an ML model of the study of adsorption in HSE06 (starting from r2SCAN's structures) predicts that a (211)-oriented surface of Zn5OS4 [Pbam, No. 55] has a H adsorption energy (HSE06) of 0.4 eV. ML-r2SCAN predicts that V3Ga6Ag3Pd10 [P1] has an intraband plasma frequency of 2.3 eV. ML-r2SCAN with HSE06 band edges gives MgAu in contact with CdSe(0001) (remark: this method failed a lab check) an n-type Schottky barrier of -0.3 eV. ML-r2SCAN, averaged at 300 K, over all directions gives lithium magnesium borate (LiMgBO3) [Cc, No. 9] an avg. mh* of 5 m_0. ML-r2SCAN gives BiZr on amorphous HfSiO4 (remark: a learned potential made the glass) an unrelaxed interfacial separation energy per unit area of 0.5 J/m^2. ML-r2SCAN gives the (20-21) surface of V3Te9P2Rh [P-62m] a r²SCAN adsorption energy of CO of -1.1 eV. ML-r2SCAN gives a (01-15)-oriented surface of LaMgPd4Sb2 [R-3m, No. 166] a vacuum work function of 3.9 eV. ML-r2SCAN predicts that CaPt6Sb4 [P-6m2, No. 187] has an estimated band gap Eg of 0.0 eV. an ML model of a dielectric-dependent hybrid+SOC gives the β-Ga2O3/β-Al1.25In0.5Ga0.25O3 heterojunction on a (001) β-Al1.5In0.5O3 substrate (remark: this method failed a lab check) a hole barrier from β-Ga2O3 into β-Al1.25In0.5Ga0.25O3 of 0.1 eV. ML-r2SCAN gives the amorphous SiO2/HfO2 interface modified by an oxide layer of 75 at.% In and 25 at.% Gd on a cation basis (remark: a learned potential made the glass; this method failed a lab check; the HfO2 is largely crystalline) a Vth change of -0.22 V. ML-r2SCAN with HSE06 band edges gives Ta2AlC in contact with O-terminated diamond(111) (remark: this method failed a lab check) an n-type Schottky barrier of 3.5 eV. an ML model of a learned potential predicts that a-AsSe (atomic ratio As:Se = 30:70) has a volumetric mass density of 4.2 g/cm³. ML-r2SCAN predicts that a (010)-oriented surface of SrCdB8O14 [Pm, No. 6] has a γ_surf of 1.0 J/m^2. ML-r2SCAN+rVV10 predicts that monolayer InSe on Td-MoTe2 has an unrelaxed separation energy per unit area of 0.2 J/m^2. ML-r2SCAN gives manganese carbodiimide (MnCN2) [I-42d, No. 122] a r2SCAN-BTE orientationally averaged lattice thermal conductivity at 300 K in the isotopically pure limit of 7 W m-1 K-1. ML-r2SCAN+rVV10 predicts that BiAlCl6 [P-1] has an effective mass (holes) of 5 m_0. ML-r2SCAN+rVV10 predicts that LiInSi3Te5S3 [P2221, No. 17] has a bulk elastic modulus of 21 GPa. ML-r2SCAN+rVV10 gives GaAl6Sb7 [R3, No. 146] a shear modulus of 32 GPa. ML-r2SCAN gives a-Y–Zr–Si (25 at.% Y, 9 at.% Zr and 66 at.% Si) (remark: a learned potential made the glass) a volumetric mass density of 4.4 g/cm³. ML-r2SCAN gives a-ZrSiPOx (Zr:Si:P = 45:34:21) (remark: a learned potential made the glass) a static dielectric constant of 9. ML-r2SCAN predicts that Y3Si2WC2N4 [C2/m, No. 12] has a shear modulus of 125 GPa. ML-r2SCAN predicts that a-WTaSrGaOx (W:Ta:Sr:Ga = 55:20:17:8) (remark: a learned potential made the glass) has a static dielectric constant of 11. ML-r2SCAN+rVV10 with HSE06 band edges predicts that CuZn(110) on Li-ended LiAlO2(101) (γ-LiAlO2 structure) has an n-type Schottky barrier of 2.9 eV. ML-r2SCAN gives Tb28Np4Zn24NiPt7 [Cm, No. 8] a heat of formation of -0.6 eV atom⁻¹.